Estimated by a model fitted to DFT

At the surrogate r2SCAN+rVV10 level, CrB-type NiB(110) on fcc Pd(100) shows an ideal work of separation of 3.65 J/m2.
At the surrogate r2SCAN+rVV10 level, Cmcm ZrSi2(001) on P6/mmm HfB2(10-11) shows an ideal work of separation of 3.12 J/m2.
According to surrogate r2SCAN+rVV10, trigonal Sc2C(0001) on TiSi2(001) (Fddd) has an ideal work of separation of 3.1 J/m2.
At the surrogate r2SCAN+rVV10 level, cubic FeCo(110) on sillenite Bi12SiO20(110) (remark: this method failed a lab check: work of separation) shows an ideal work of separation of 1.56 J/m2.
According to surrogate r2SCAN+rVV10, R-3m RbLaO2(10-14) on P-3m1 Er2O2Se(0001) has an ideal work of separation of 0.81 J/m2.
According to surrogate r2SCAN+rVV10, cubic PtAl(110) on fluorite-type NiSi2(110) has an ideal work of separation of 2.79 J/m2.
At the surrogate r2SCAN+rVV10 level, cubic KTaO3(110) on orthorhombic RuAs2(001) shows an ideal work of separation of 1.06 J/m2.
According to surrogate r2SCAN+rVV10, Im-3m Ta(110) on R-3m MgCN2(01-12) (remark: this method failed a lab check: work of separation) has an ideal work of separation of 1.09 J/m2.
According to surrogate r2SCAN+rVV10, cubic V3Sb(110) on cubic ScSb(100) has an ideal work of separation of 2.62 J/m2.
According to surrogate r2SCAN+rVV10, rock-salt GdSb(100) on cubic BAs(100) (remark: this method failed a lab check: work of separation) has an ideal work of separation of 1.4 J/m2.
According to surrogate r2SCAN+rVV10, tetragonal Hf5Te4(100) on pyrochlore La2Zr2O7(110) (remark: this method failed a lab check: work of separation) has an ideal work of separation of 1.16 J/m2.
According to surrogate r2SCAN+rVV10, cubic YZn(110) on orthorhombic FeAl3Si2(001) has an ideal work of separation of 3.11 J/m2.